SnO monolayer/Ir (110) by ML-r2SCAN+rVV10 with HSE06 band edges (remark: this method failed a lab check) => n-type Schottky barrier height 2.10 eV
In0.125Ga0.875P/In0.25Al0.3125Ga0.4375As0.375P0.625 on GaP(001) by ML-HSE06 + SOC (remark: this method failed a lab check) => ΔEv (first layer relative to the second layer) -0.18 eV
β-(AlxGa1−x)2O3 (x = 0.625)–β-(AlxGa1−x)2O3 (x = 0.375) heterointerface grown on β-Ga2O3(−201) by an ML model of a dielectric-dependent hybrid + SOC (remark: this method failed a lab check) => ΔEc (second layer relative to the first layer) -0.45 eV
Zn0.8125Mg0.1875Se0.4375Te0.5625–In0.25Ga0.75As0.5625Sb0.4375 heterointerface grown on InP(001) by ML-HSE06 + SOC (remark: this method failed a lab check) => ΔEv (first layer relative to the second layer) -0.85 eV
PbWO4 (001) (scheelite type) with a Re (0001) overlayer by ML-r2SCAN+rVV10 (remark: this method failed a lab check) => work of separation (WoS) 1.09 J/m²
NaNbSe3 (space group P212121), (012) surface by ML-r2SCAN+rVV10 => surface energy per unit area 0.37 J/m²
Mg3Sc3Pa2Pd3Ru (space group R-3) by ML-r²SCAN => formation energy from the elements -0.47 eV/atom
amorphous Si-Al-Nb-O (cation ratio Si:Al:Nb = 61:27:12) by ML-r2SCAN+rVV10 (remark: a learned potential made the glass) => formation energy E_f -2.98 eV/atom